Machine-learning estimates for real and hypothetical materials:

At the ML-r2SCAN+rVV10 with HSE06 band edges level, hexagonal Zn(0001) deposited on orthorhombic MgB7(001) (remark: this method failed a lab check) shows an electron barrier of 0.8 eV.
According to ML-r2SCAN+rVV10, non-crystalline Ag–Sb–Te–Se (7 at.% Ag, 52 at.% Sb, 10 at.% Te and 31 at.% Se) (remark: a learned potential made the glass) has a formation energy of 0.0 eV/atom.
At the ML-r2SCAN+rVV10 level, tetragonal BiCuCs2Cl6 [I4mm] shows a mean electron effective mass of 0.5 electron masses.
At the ML-r2SCAN meta-GGA level, tetragonal Zn4Al13Pa3Y2 [P4/mmm] shows a plasma frequency of 3.3 eV.